Values estimated by a neural network:

| Compound | Symmetry | Functional | Vibrational free energy (600 K) [meV/atom] |
|---|---|---|---|
| Cr23C6-type Ni20Al3B6 | - | ML-r2SCAN meta-GGA | -73 |
| Ba8Te | P-62m | ML-r2SCAN meta-GGA | -308 |
| Heusler YPd2In | - | ML-r2SCAN meta-GGA | -230 |
| Sr2AgCuO4 | P4/mmm | ML-r2SCAN meta-GGA | -103 |
| K4PbO4 | P-1 | ML-r2SCAN meta-GGA | -142 |
| C10H18FNO3 | #4 | ML-r2SCAN+rVV10 | 141 |
| Mg3AlSn2 | #194 | ML-r2SCAN meta-GGA | -175 |
| Sr2NiO3 | Immm | ML-r2SCAN meta-GGA | -86 |
| Zr2Al3Si2 | #12 | ML-r2SCAN meta-GGA | -92 |
| AlVO4 | P4/nbm | ML-r2SCAN meta-GGA | -6 |
| Li3Bi6AsO13 | #10 | ML-r2SCAN meta-GGA | -81 |
| BaGa2Se4 | #82 | ML-r2SCAN+rVV10 | -195 |
| TaIrSb | #216 | ML-r2SCAN meta-GGA | -188 |
| Y5Sb3Se | P63/mcm | ML-r2SCAN meta-GGA | -195 |
| RbLaZrO4 | #113 | ML-r2SCAN meta-GGA | -97 |
| Ca6GaRu2O12 | #12 | ML-r2SCAN meta-GGA | -58 |
| Y2CuNi9Ge2P5 | P-3m1 | ML-r2SCAN meta-GGA | -121 |
| FeCo6Ge3 | #11 | ML-r2SCAN meta-GGA | -122 |
| Mg16BeAgSnS20 | #28 | ML-r2SCAN meta-GGA | -106 |
| LiGa3As2S2 | P-4m2 | ML-r2SCAN+rVV10 | -120 |
| Sr5ZnTe6 | #12 | ML-r2SCAN+rVV10 | -247 |
| P2O5 | #92 | ML-r2SCAN meta-GGA | 31 |
| CaMg3(P2O7)2 | #14 | ML-r2SCAN meta-GGA | 9 |
| B3In | #139 | ML-r2SCAN meta-GGA | -1 |